| Compound | Functional | Remark | Energy of formation from the elements [eV per atom] |
|---|---|---|---|
| amorphous Ni87Y6N7 (at.%, mass density 3.233 g cm⁻³) | ML-r2SCAN+rVV10 | a learned potential made the glass | 0.27 |
| amorphous Co59B30P11 (at.%) | ML-r2SCAN meta-GGA | a learned potential made the glass | -0.10 |
| amorphous Ge54Co46 oxide | ML-r2SCAN+rVV10 | a learned potential made the glass | -1.75 |
| amorphous In81Sn13Si6 oxide | ML-r2SCAN+rVV10 | a learned potential made the glass | -1.86 |
| amorphous (SiO2)0.492(ZrO2)0.291(Al2O3)0.117(SrO)0.101 | ML-r2SCAN+rVV10 | a learned potential made the glass | -3.23 |
| amorphous La0.47Hf0.38Al0.15O0.92N0.52 | ML-r2SCAN+rVV10 | a learned potential made the glass | -2.88 |
| amorphous Al54Cu14Si32 (at.%) | ML-r2SCAN meta-GGA | a learned potential made the glass | 0.08 |
| amorphous Ge35Te29S36 (at.%) | ML-r2SCAN+rVV10 | a learned potential made the glass | -0.12 |
| amorphous Ge10As23Te67 (at.%) | ML-r2SCAN+rVV10 | a learned potential made the glass | 0.10 |
| amorphous Ir55Y31Ni14 (at.%) | ML-r2SCAN meta-GGA | a learned potential made the glass | -0.49 |
| amorphous SnO2–Ga2O3–In2O3 (78 mol% SnO2, 17.7 mol% Ga2O3, 4.3 mol% In2O3) | ML-r2SCAN+rVV10 | a learned potential made the glass | -1.81 |
| amorphous B0.51Si0.25Al0.24O0.88N0.5 | ML-r2SCAN+rVV10 | a learned potential made the glass | -2.09 |
| amorphous Ti54Te24Mg22 oxide | ML-r2SCAN+rVV10 | a learned potential made the glass | -2.70 |
| amorphous Zr83N17 (at.%, mass density 2.555 g cm⁻³) | ML-r2SCAN+rVV10 | a learned potential made the glass | -0.44 |
| amorphous P0.83Al0.17O1.93N0.26 | ML-r2SCAN+rVV10 | a learned potential made the glass | -2.32 |
| amorphous Ni50Al30Nb16W4 (at.%) | ML-r2SCAN meta-GGA | a learned potential made the glass | -0.29 |
| amorphous Fe66B31Ni3 | ML-r2SCAN meta-GGA | a learned potential made the glass | -0.03 |
| amorphous Zn75C25 (mass density 2.411 g cm⁻³) | ML-r2SCAN+rVV10 | a learned potential made the glass | 0.32 |
| amorphous (HfO2)0.844(Y2O3)0.087(Al2O3)0.069 | ML-r2SCAN+rVV10 | a learned potential made the glass | -3.71 |
| amorphous (Na2O)0.52(La2O3)0.31(Y2O3)0.17 | ML-r2SCAN+rVV10 | a learned potential made the glass | -2.84 |
| amorphous Zn61In27Ga12 oxide | ML-r2SCAN+rVV10 | a learned potential made the glass | -1.67 |
| amorphous (B2O3)0.55(MgO)0.248(ZrO2)0.202 | ML-r2SCAN+rVV10 | a learned potential made the glass | -2.77 |
| amorphous Np33As25Se42 (at.%) | ML-r2SCAN+rVV10 | a learned potential made the glass | -1.06 |
| amorphous Si70C16H14 (mass density 2.114 g cm⁻³) | ML-r2SCAN+rVV10 | a learned potential made the glass | 0.26 |
| amorphous Ge8Te34Se58 (at.%) | ML-r2SCAN+rVV10 | a learned potential made the glass | 0.03 |
| amorphous Al0.55Si0.45O1.5N0.15 | ML-r2SCAN+rVV10 | a learned potential made the glass | -2.87 |
| amorphous Cr58Hf42 oxynitride with 40% N | ML-r2SCAN+rVV10 | a learned potential made the glass | -2.24 |
| amorphous (P2O5)0.439(HfO2)0.331(SrO)0.23 | ML-r2SCAN+rVV10 | a learned potential made the glass | -2.91 |
| amorphous Ti62Ga6Si32 (at.%) | ML-r2SCAN meta-GGA | a learned potential made the glass | -0.48 |
| amorphous Ti50Ta39Nb7Ba4 oxide | ML-r2SCAN+rVV10 | a learned potential made the glass | -3.16 |
| amorphous Nb58Ti22Zr17Hf3 oxide | ML-r2SCAN+rVV10 | a learned potential made the glass | -3.10 |
| amorphous Pt41B22P37 | ML-r2SCAN meta-GGA | a learned potential made the glass | -0.31 |